About these data: all values are estimated by a machine-learned model of the named method and are neither calculated nor measured. Some random noise has been added.

[ML-r2SCAN] The work of separation for Nb(110) on A-type sesquioxide-type La2O3(0001) with an amount of S equivalent to 0.42 ML trapped beneath the film (remark: not checked against measurements) is 0.3 J/m2.
At the ML-r2SCAN+rVV10 level, the work of separation after relaxation for the Sb(0001)-on-S-ended 211 MAX-type Ti2SC(0001) interface carrying an amount of Cl equivalent to 0.57 ML (remark: this method has passed no lab check, and failed one on pairs that react) is 0.6 J/m2.
If ML-HSE06 is used for InGaAs2 (P-4m2) with a single Fe interstitial sitting right next to an empty In lattice site, the resulting pair dissociation energy (energy needed to split the neutral pair into isolated neutral defects) is 3.8 eV.
With the ML-HSE06 functional, the pair binding energy for the nearest-neighbour pair of one Ru atom in an interstitial position and Re occupying one Si site in SiGe (remark: all defects neutral) works out to 1.6 eV.
With exchange and correlation described by ML-r2SCAN, the segregation energy (negative when the best interface site is more stable than a site inside the semiconductor) for one Mg atom in place of a host Si atom placed at the amorphous Ga0.7La0.3O1.5-on-Si(001) interface (remark: an idealized interface; a learned potential made the glass) is -1.0 eV.
ML-r2SCAN predicts the segregation energy (negative when the best interface site is more stable than a site inside the semiconductor) for an interstitial O atom located at the Si(110)/Yb boundary (remark: an idealized interface) to be about -2.33 eV.
The predicted best-site segregation energy (interface minus semiconductor interior) for Sb on the Si sublattice located at the Si(001)/amorphous Si0.7Ge0.3O2 boundary (remark: an idealized interface; a learned potential made the glass), using ML-r2SCAN, is -1.3 eV.
This section concerns the nearest-neighbour configuration of C at a site normally held by O and an extra Co atom between lattice sites in α-Al2O3 (remark: all defects neutral), whose binding energy in ML-HSE06 is 6.62 eV.
Here the work of separation (relaxed, with the impurity staying on whichever surface gives the lower energy) for the Os(0001)-on-δ-MoN-type MoN(10-10) interface carrying O at a coverage of 0.45 ML (remark: not checked against measurements) is given by ML-r2SCAN as about 0.83 J/m2.
With the ML-r2SCAN functional, the bulk-to-interface segregation energy for substitutional Te on the Si site at the interface that Si(110) forms with RhSi (remark: an idealized interface) works out to -1.90 eV.
The ML-r2SCAN value of the film-substrate work of separation (including relaxation, with the impurity remaining on the surface where it is more stable) for Re(0001) bonded to ZrO2(-111) (baddeleyite structure) with F at a coverage of 1/3 ML in between (remark: not checked against measurements) is about 1.2 J/m².
ML-r2SCAN puts the bulk-to-interface transfer energy (dopant energy at the best interface site minus that in the semiconductor) for an interstitial B atom at the plane of contact between Nb2AlC and Ge(110) (remark: an idealized interface) at -3.8 eV.
The entry for the defect in Ge (Fd-3m) made by adding the N_i defect to a vacancy decorated with one Zn on adjacent substitutional sites records the ML-HSE06 capture energy (drop in energy on adding one neutral interstitial to the neutral cluster) as about 3.5 eV.
The value we adopt for the ML-r2SCAN segregation energy (dopant energy at the best interface site minus that inside the semiconductor) of the B_i defect at the SiGe(001) face beneath a layer of Li (remark: an idealized interface) is about -3.01 eV.
We consider InP with Se substituting for P sitting right next to an interstitial Ta atom, for which the ML-HSE06 defect binding energy (pair and separate parts all uncharged, positive means bound) is 0.00 eV.
Note that the ML-r2SCAN bulk-to-interface transfer energy (dopant energy at the best interface site minus that in the semiconductor) for CaGe2 (CaSi2 type) on Si(111) with a single O interstitial at the interface (remark: an idealized interface) is about -2.6 eV.
